Machine-learning estimates, not calculations

carbon (Fd-3m, #227), substitutional O paired with interstitial vanadium
functional: estimated DFT-HSE06
binding energy (energy cost of separating the pair) for Fermi level at the conduction band minimum: 4.92 eV

HfO2 (Pca21), interstitially diffusing Te in charge state 0, polar orthorhombic
functional: ML-predicted HSE06
migration barrier: 1.16 eV

SiC (P63mc), In_C + V_C complex with charge +1, 4H
functional: estimated r2SCAN
migration barrier: 6.45 eV

HfZrO4 (Pc), nearest-neighbor pair of a tantalum atom occupying a hafnium site and substitutional lithium on the zirconium sublattice, an ordered alloy
functional: ML-estimated HSE06
binding energy (positive if they attract) (Li_Zr(0) + Ta_Hf(+1) → Li_Zr–Ta_Hf(+1)): 0.31 eV

α-quartz SiO2, nearest-neighbor pair of a Ga_Si substitution and Cd substituting for Si
functional: estimated HSE06
remark: shallow levels aren't counted
transition level above valence band (+1/0): 0.48 eV

ceria (CeO2) (Fm-3m), complex of a V_Ce vacancy and a Mn interstitial
functional: ML-HSE06
binding energy of the complex formed via v_Ce(-4) + Mn_i(+1) → v_Ce–Mn_i(-3): 2.55 eV

alpha-GaN, interstitial H next to interstitial Na
functional: estimated HSE06
binding energy, neutral complex from neutral partners: 1.66 eV

YF3 (Pnma), interstitial S with charge -2, orthorhombic
functional: ML-predicted r2SCAN
rate-limiting migration barrier: 1.18 eV

bulk hexagonal BN, first-neighbour pair formed by the Al-on-B substitution and the F_N substitutional defect
functional: ML-predicted HSE06
complex binding energy for total charge 0: 2.58 eV

ZnTe (F-43m), tungsten migration by the interstitial mechanism, zinc-blende, charge +1
functional: estimated r2SCAN
migration barrier: 0.64 eV

LiTaO3 (R3c), migration of interstitial palladium, rhombohedral, charge 0
functional: surrogate HSE06
migration enthalpy: 0.75 eV

germanium, single K atom replacing Ge directly beside Ga on the Ge sublattice
functional: ML-predicted HSE06
remark: shallow levels aren't counted
thermodynamic charge transition level (0/-1) from the valence band: 0.47 eV